These calculated values have been blurred a little, so none is exact

Q: What does approximate HSE06 give for a Cu–Si defect pair (Cu_i–Si_Hf) in monoclinic HfO2 (space group P2_1/c, #14)?
A: The binding energy of the complex (positive means attraction) for (Si_Hf–Cu_i)⁺¹ formed from Si_Hf⁰ + Cu_i⁺¹ is 0.73 eV.